Surrogate-model predictions

Q: What does surrogate r2SCAN+rVV10 give for Os(0001) on BiOCl(001) (matlockite structure) (remark: this method failed a lab check: a work of adhesion's change between two substrates)?
A: The interfacial work of separation is 0.46 J/m2.

Task: estimate the surrogate r2SCAN+rVV10 result for α2-Ti3Al(0001) with a tetragonal Ti5Te4(100) overlayer.
Answer: interfacial work of separation 1.54 J/m2

Q: What does surrogate r2SCAN+rVV10 give for orthorhombic perovskite NaMgF3(010) with a fcc Rh(100) overlayer (remark: this method failed a lab check: work of separation)?
A: The interfacial work of separation is 0.78 J/m2.

Task: estimate the surrogate r2SCAN+rVV10 result for Nb(110) on MoB(110) (α-MoB type) (remark: this method has passed no lab check, and failed one on pairs that react).
Answer: interfacial work of separation 4.36 J/m2